A machine-learned model estimated all of the following values to approximate the stated functional; they are not calculations or measurements. Some random noise has been added.

Method: ML-HSE06; property: pair stabilization energy (energy saved by combining two neutral defects into a neutral complex); structure: a pair of adjacent defects in silicon comprising one Au atom in place of a host Si atom and substitutional Ca on the Si site; value: 1.69 eV.
Checked the ML-HSE06 binding energy (drop in energy from two distant neutral defects to one neutral pair) for a defect pair in monolayer MoS2 with substitutional Au on the Mo site next to the H_S substitutional defect and got 1.49 eV.
For a film of Mg(0001) on B-ended VB2(0001) (aluminium diboride structure) with B at 6.0 atoms per nm² at the interface (remark: not checked against measurements), the ML-r2SCAN relaxed separation work (lower of the values for leaving the impurity on the film or on the substrate) is about 1.9 J/m2.
Note that the ML-HSE06 association energy (energy released on pairing, with all species neutral) for a defect pair in rutile GeO2 with As substituting for O next to substitutional S on the O site is 0.9 eV.
For substitutional Be where RhSn meets Si(111) (remark: an idealized interface), we find the ML-r2SCAN segregation energy (minimum dopant energy over interface sites minus its energy within the semiconductor) to be -1.83 eV.
In the ML-r2SCAN description of Ag(001) on tugarinovite-type MoO2(100) with 3.7e14 atoms/cm² of N between them (remark: not checked against measurements), the relaxed separation energy per unit area is 0.7 J/m2.
In this work, the defect-pair binding energy (all species neutral, positive for attraction) for the 1NN complex of one Mn atom in place of a host Si atom with the Ti_Si substitutional defect in Si at the ML-HSE06 level is about 1.3 eV.
Using ML-r2SCAN, we find that the segregation energy for a substitutional N atom at the interface between La5Si3 and SiGe(001) (remark: an idealized interface) is about -4.0 eV.
